Estimated by a model fitted to DFT

P63/mmc Be(0001) on Pnma LaYO3(110) by surrogate r2SCAN+rVV10 (remark: this method failed a lab check: work of separation) -> work of separation 1.3 J/m²
Fm-3m Cu(111) on Pa-3 MgSe2(100) by surrogate r2SCAN+rVV10 (remark: this method failed a lab check: work of separation) -> work of separation 1.1 J/m²
film of Rh(111) on B-terminated NbB2(0001) by surrogate r2SCAN+rVV10 (remark: this method has passed no lab check, and failed one on pairs that react) -> work of separation 5 J/m²
W2B(101) on top of MnIr(112) by surrogate r2SCAN+rVV10 -> work of separation 4.8 J/m²
film of Tl(0001) on Ta-terminated ε-TaN-type TaN(0001) by surrogate r2SCAN+rVV10 (remark: this method has passed no lab check, and failed one on pairs that react) -> work of separation 2.8 J/m²
ThN(111) on top of KO(110) by surrogate r2SCAN+rVV10 (remark: this method failed a lab check: work of separation) -> work of separation 2.6 J/m²
I41/amd Mo2N(100) on R-3c Fe2O3(01-12) by surrogate r2SCAN+rVV10 (remark: this method failed a lab check: work of separation) -> work of separation 1.8 J/m²
ZnSnP2(110) on top of ErNiSb(110) by surrogate r2SCAN+rVV10 -> work of separation 1.7 J/m²
R-3m Sb(0001) on Cmcm ScSi(001) by surrogate r2SCAN+rVV10 -> work of separation 0.9 J/m²
Mo2N(100) on top of PtSn(10-11) by surrogate r2SCAN+rVV10 -> work of separation 2.9 J/m²
Sc3InN(110) on top of P(010) by surrogate r2SCAN+rVV10 (remark: this method failed a lab check: work of separation) -> work of separation 1.7 J/m²
TmTl(100) on top of NiS(11-20) by surrogate r2SCAN+rVV10 -> work of separation 3.7 J/m²
TiAl(110) on top of AlB2(0001) by surrogate r2SCAN+rVV10 -> work of separation 3.9 J/m²
film of Ca(001) on Ni2Si(210) by surrogate r2SCAN+rVV10 (remark: this method has passed no lab check, and failed one on pairs that react) -> work of separation 2.3 J/m²
W5Si3(110) on top of AlAsO4(10-12) by surrogate r2SCAN+rVV10 (remark: this method failed a lab check: work of separation) -> work of separation 3 J/m²
RbTmS2(10-14) on top of Ca2AsI(0001) by surrogate r2SCAN+rVV10 -> work of separation 0.3 J/m²
Ru5Si3(010) on top of Ti2AlN(0001) by surrogate r2SCAN+rVV10 -> work of separation 5.4 J/m²
MgAu(110) on top of Cu2CdSnTe4(001) by surrogate r2SCAN+rVV10 (remark: this method failed a lab check: work of separation) -> work of separation 0.8 J/m²
MoP(10-10) on top of Cu2CdGeS4(110) by surrogate r2SCAN+rVV10 (remark: this method failed a lab check: work of separation) -> work of separation 0.8 J/m²
RbBr(100) on top of SrS(100) by surrogate r2SCAN+rVV10 -> work of separation 0.2 J/m²
Y3Ge4(001) on top of Pt5Se4(001) by surrogate r2SCAN+rVV10 -> work of separation 1.8 J/m²
I4/mmm SrGa4(112) on Fm-3m YSb(100) by surrogate r2SCAN+rVV10 -> work of separation 1.1 J/m²
Tc(0001) on top of AgBr(100) by surrogate r2SCAN+rVV10 (remark: this method failed a lab check: work of separation) -> work of separation 1.7 J/m²
Fm-3m Au(110) on R-3m PdCoO2(01-12) by surrogate r2SCAN+rVV10 -> work of separation 1.6 J/m²
Pnma Ni2Si(100) on R-3m RbDyO2(10-14) by surrogate r2SCAN+rVV10 (remark: this method failed a lab check: work of separation) -> work of separation 1.6 J/m²
LaRh(010) on top of Zn(0001) by surrogate r2SCAN+rVV10 -> work of separation 1.8 J/m²
MoSi2(001) on top of Ca4Sb2O(001) by surrogate r2SCAN+rVV10 (remark: this method failed a lab check: work of separation) -> work of separation 1.1 J/m²
Ag(110) on top of Ta3AlC2(0001) by surrogate r2SCAN+rVV10 -> work of separation 3 J/m²
CuS2(100) on top of Mo(100) by surrogate r2SCAN+rVV10 -> work of separation 4.2 J/m²
TaB2(0001) on top of GaAs(110) by surrogate r2SCAN+rVV10 (remark: this method failed a lab check: work of separation) -> work of separation 2.9 J/m²
Au(111) on top of Zr2InN(0001) by surrogate r2SCAN+rVV10 -> work of separation 3.8 J/m²
Pnma Co2Si(001) on P63/mmc AuSn(0001) by surrogate r2SCAN+rVV10 -> work of separation 2.8 J/m²